Estimated by a model fitted to DFT

HfZrO4 (space group Pc), As on Zr's site next to interstitial O, an ordered alloy / ML-HSE06 / binding energy (positive if they attract) (between neutral defects): 1.47 eV
litharge-type SnO, 1NN complex of one Cl atom in place of a host O atom with the Cr interstitial / surrogate HSE06 / binding energy (positive if they attract) (between neutral defects): 0.07 eV
germanium, complex of S at a Ge site and Zn in place of one Ge atom / surrogate HSE06 / fixed-charge binding energy (q = 0): 1.73 eV
cubic CeO2, nearest-neighbour configuration of the C-on-Ce substitution and the V_O defect / estimated HSE06 (remark: shallow levels aren't counted) / +2/0 level, VBM-referenced: 2.69 eV
bulk 2H-WSe2, one Sb atom in place of a host W atom adjacent to interstitial C / estimated HSE06 (remark: shallow levels aren't counted) / thermodynamic 0/-1 level above the valence band: 1.42 eV
SiC, interstitial Co atoms, q = +1, 4H / surrogate HSE06 / energy barrier for diffusion (excluding formation): 2.26 eV
quartz-type GeO2, interstitial Bi atom in the +3 charge state / ML-predicted r2SCAN / kinetic barrier to long-range diffusion: 1.05 eV
bulk 2H-WS2, 1NN complex of a vacancy on the S sublattice with the S_W substitutional defect / ML-predicted HSE06 / binding energy (positive if they attract) (S_W(0) + v_S(0) → S_W–v_S(0)): 0.58 eV